# Output of a DFT surrogate for real and hypothetical materials (not calculations)

CeRuSb(001) surface (Pnma, no. 62); ML-r2SCAN; work function Φ: 2.82 eV